YCu5Ti7 (P1), (110) surface by ML-r²SCAN → adsorption energy of H by r2SCAN -1.19 eV
triclinic Cl4 H10 O3 Se9 (P-1) by ML-r²SCAN+rVV10 → mean electron mass 2.04 m_e
rhombohedral S31 Sn16 Te1(10-11) (R3m) by ML-r²SCAN → surface energy 0.36 J/m2
AgMg (110) in contact with Ta-terminated TaN (10−12) (tungsten carbide structure) by ML-r²SCAN+rVV10 (remark: this method failed a lab check) → work of separation 2.69 J/m²
Ga<sub>2</sub>AsP (001) covered by BaSi<sub>6</sub> by ML-r²SCAN with HSE06 band edges (remark: this method failed a lab check) → electron barrier 1.13 eV
CdSe/Hg<sub>0.5</sub>Cd<sub>0.3125</sub>Mg<sub>0.1875</sub>Se interface, pseudomorphic on Zn<sub>0.75</sub>Cd<sub>0.25</sub>Te(001) by ML-HSE06 + SOC (remark: this method failed a lab check) → hole barrier from the first layer into the second -0.14 eV
NbMn6 (Ccce), (100) surface by ML-PBEsol → surface energy 3.25 J/m2
BN (P63/mmc), C on N's site by ML-HSE06 (remark: further charges may be stable) → transition level above valence band (+1/0) 0.07 eV
tetragonal O4 Se4(100) (I4) by ML-r²SCAN → ionization energy 5.98 eV
monoclinic As1 Sb1 Sn1 Zn1 (Cc), Mn<sub>Zn</sub> defect by ML-HSE06 (remark: further charges may be stable) → transition level above valence band (+1/0) 0.01 eV
trigonal MgBr<sub>2</sub> (0001) on a cubic K<sub>2</sub>S (110) substrate, coincidence cell 2 by ML-r²SCAN+rVV10 with HSE06 band edges → valence offset (film less substrate) -3.39 eV
tetragonal AgLaOS (001) on a monoclinic ZnSiO<sub>3</sub> (110) substrate, coincidence cell 2 by ML-r²SCAN+rVV10 with HSE06 band edges → valence offset (film less substrate) 3.41 eV